Estimated by a model fitted to DFT

hexagonal WC(11-20) deposited on cubic RuAl(100)
functional: surrogate r2SCAN+rVV10
work of separation (WoS): 5.39 J m⁻²

cubic PdCu3(100) deposited on cubic LaNi2(111)
functional: surrogate r2SCAN+rVV10
work of separation (WoS): 2.94 J m⁻²

Im-3m V(110) on P4/mmm K2PtCl4(100)
functional: surrogate r2SCAN+rVV10
remark: this method failed a lab check: work of separation
work of separation (WoS): 1.34 J m⁻²

cubic Nb3Ge(110) deposited on rhombohedral SrZrN2(10-14)
functional: surrogate r2SCAN+rVV10
remark: this method failed a lab check: work of separation
work of separation (WoS): 2.07 J m⁻²

monoclinic Te2O5(100) deposited on rhombohedral RbHoS2(11-20)
functional: surrogate r2SCAN+rVV10
work of separation (WoS): 1.16 J m⁻²

half-Heusler TaRuSb(110) deposited on cubic pyrochlore Ca2Ta2O7(110)
functional: surrogate r2SCAN+rVV10
work of separation (WoS): 1.18 J m⁻²

orthorhombic LaScO3(100) deposited on cubic NaBr(110)
functional: surrogate r2SCAN+rVV10
work of separation (WoS): 0.96 J m⁻²

I-42d AgAlSe2(103) on F-43m CuI(110)
functional: surrogate r2SCAN+rVV10
work of separation (WoS): 0.37 J m⁻²

P63/mmc Ti3SiC2(0001) on Pm-3m CoAl(111)
functional: surrogate r2SCAN+rVV10
work of separation (WoS): 5.04 J m⁻²

MgCu2-type ZrW2(110) deposited on HfO2(010) [Pbca]
functional: surrogate r2SCAN+rVV10
remark: this method failed a lab check: work of separation
work of separation (WoS): 2.64 J m⁻²

cubic VH2(111) deposited on corundum-type Mg4Nb2O9(0001)
functional: surrogate r2SCAN+rVV10
remark: this method failed a lab check: work of separation
work of separation (WoS): 1.65 J m⁻²

Fm-3m Au(100) on Pnma BaH2(001)
functional: surrogate r2SCAN+rVV10
remark: this method failed a lab check: work of separation
work of separation (WoS): 1.26 J m⁻²

cubic BaF2(111) deposited on rhombohedral BiFeO3(11-20)
functional: surrogate r2SCAN+rVV10
work of separation (WoS): 0.8 J m⁻²

cubic Laves phase YRh2(100) deposited on polar orthorhombic ZrO2(100)
functional: surrogate r2SCAN+rVV10
remark: this method failed a lab check: work of separation
work of separation (WoS): 2.2 J m⁻²

TiSi2(010) [Fddd] deposited on cubic RuAl(111)
functional: surrogate r2SCAN+rVV10
work of separation (WoS): 5.17 J m⁻²

full-Heusler Co2MnAl(110) deposited on cubic RbAu(100)
functional: surrogate r2SCAN+rVV10
remark: this method failed a lab check: work of separation
work of separation (WoS): 1.38 J m⁻²

orthorhombic CuTe(001) deposited on rhombohedral KErS2(0001)
functional: surrogate r2SCAN+rVV10
remark: this method failed a lab check: work of separation
work of separation (WoS): 0.24 J m⁻²

tetragonal W2B(101) deposited on rhombohedral Y2C(0001)
functional: surrogate r2SCAN+rVV10
work of separation (WoS): 3.05 J m⁻²

Pm-3m BaZrO3(100) on P63mc CdS(10-10)
functional: surrogate r2SCAN+rVV10
work of separation (WoS): 0.73 J m⁻²

P63/mmc VP(10-10) on P-3m1 ZrS2(0001)
functional: surrogate r2SCAN+rVV10
remark: this method failed a lab check: work of separation
work of separation (WoS): 0.54 J m⁻²

Pm-3m Pd3Sn(111) on P21/c MoO2(100)
functional: surrogate r2SCAN+rVV10
work of separation (WoS): 1.41 J m⁻²

rhombohedral Ni3C(10-14) deposited on monoclinic Ga2Se3(010)
functional: surrogate r2SCAN+rVV10
remark: this method failed a lab check: work of separation
work of separation (WoS): 2.15 J m⁻²

L12 Ni3Si(111) deposited on orthorhombic PdGe(101)
functional: surrogate r2SCAN+rVV10
work of separation (WoS): 3.06 J m⁻²

Au(001)/Zr-terminated SrZrO3(101)
functional: surrogate r2SCAN+rVV10
remark: this method failed a lab check: a work of adhesion's change between two substrates
interfacial cleavage energy: 1.12 J m⁻²

Ti(0001) on SnO2(100) (rutile structure)
functional: surrogate r2SCAN+rVV10
remark: this method failed a lab check: a work of adhesion's change between two substrates
interfacial cleavage energy: 6.44 J m⁻²

antifluorite Rh2P(111) deposited on InSe(0001) [P63/mmc]
functional: surrogate r2SCAN+rVV10
remark: this method failed a lab check: work of separation
work of separation (WoS): 1.08 J m⁻²

tetragonal TaO2(101) deposited on trigonal SnS2(0001)
functional: surrogate r2SCAN+rVV10
remark: this method failed a lab check: work of separation
work of separation (WoS): 1.92 J m⁻²

Pt(001)/HfSi(210)
functional: surrogate r2SCAN+rVV10
remark: this method has passed no lab check, and failed one on pairs that react
interfacial cleavage energy: 4.86 J m⁻²

hexagonal TaB2(0001) deposited on cubic V3Si(110)
functional: surrogate r2SCAN+rVV10
work of separation (WoS): 5.66 J m⁻²

R-3m Ba3P2O8(01-15) on P63/mmc WS2(0001)
functional: surrogate r2SCAN+rVV10
work of separation (WoS): 0.39 J m⁻²

C2/c ZrMo2O8(001) on P4/nmm SnO(001)
functional: surrogate r2SCAN+rVV10
work of separation (WoS): 0.38 J m⁻²

hexagonal SrCuAs(10-10) deposited on B1 LiF(100)
functional: surrogate r2SCAN+rVV10
work of separation (WoS): 0.28 J m⁻²